amorphous Te26S74
functional: ML-r2SCAN+D3
remark: a learned potential made the glass
formation energy: 0.08 eV/atom

amorphous Sb79Ti21 oxynitride with 37% N
functional: ML-r²SCAN
remark: a learned potential made the glass
formation energy: -1.32 eV/atom

amorphous As33Sb16Ge11Se32Te8
functional: ML-r2SCAN+D3
remark: a learned potential made the glass
formation energy: -0.01 eV/atom

melt-quenched amorphous Si79Sb13As8
functional: ML-r2SCAN+D3
remark: a learned potential made the glass
formation energy: -0.28 eV/atom

melt-quenched amorphous S42Te38Si11As9
functional: ML-r2SCAN+D3
remark: a learned potential made the glass
formation energy: -0.18 eV/atom

melt-quenched amorphous Mg0.44Ga0.41La0.15O0.84N0.29
functional: ML-r²SCAN
remark: a learned potential made the glass
formation energy: -2.18 eV/atom

amorphous Sb57Ta43 oxynitride with 12% N
functional: ML-r²SCAN
remark: a learned potential made the glass
formation energy: -2.09 eV/atom

melt-quenched amorphous Te64As21Se15
functional: ML-r2SCAN+D3
remark: a learned potential made the glass
formation energy: 0.10 eV/atom

amorphous Ti52Al37Si11 oxide
functional: ML-r²SCAN
remark: a learned potential made the glass
formation energy: -2.99 eV/atom

amorphous Si74Al16Y10 oxynitride with 29% N
functional: ML-r²SCAN
remark: a learned potential made the glass
formation energy: -2.41 eV/atom

melt-quenched amorphous Ge43As21S21Ga15
functional: ML-r2SCAN+D3
remark: a learned potential made the glass
formation energy: -0.17 eV/atom

amorphous Al77Mg17Sb6 oxide
functional: ML-r²SCAN
remark: a learned potential made the glass
formation energy: -2.97 eV/atom

melt-quenched amorphous SiO2-Ta2O5-Sc2O3 (molar ratio 75.8:17.4:6.8)
functional: ML-r²SCAN
remark: a learned potential made the glass
formation energy: -2.99 eV/atom

melt-quenched amorphous Si0.4Sr0.36Mg0.24O1.07N0.22
functional: ML-r²SCAN
remark: a learned potential made the glass
formation energy: -2.74 eV/atom

amorphous Si76Y20Ti4 oxide
functional: ML-r²SCAN
remark: a learned potential made the glass
formation energy: -3.09 eV/atom

melt-quenched amorphous Si0.48La0.31Mg0.21O0.9N0.49
functional: ML-r²SCAN
remark: a learned potential made the glass
formation energy: -2.51 eV/atom